A fitted model's guesses.

[ML-r2SCAN+rVV10] non-crystalline W14.1Zn11.8Si4.9In2O67.1 (remark: a learned potential made the glass): density (d) = 5.43 g/cm³
[ML-r2SCAN+rVV10] PdBi2 [Pa-3]: estimated band gap E_g = 0.00 eV
[ML-DFT-HSE06] Sc5Cu2AgGeS10 [Fd-3m], Sc on Ge's site (remark: further charges may be stable): (+1/0) defect level above the top of the valence band = 1.12 eV
[ML-r2SCAN with HSE06 band edges] hexagonal YInO3 [No. 185], Zr_Y (remark: further charges may be stable): (+1/0) defect level above the top of the valence band = 3.49 eV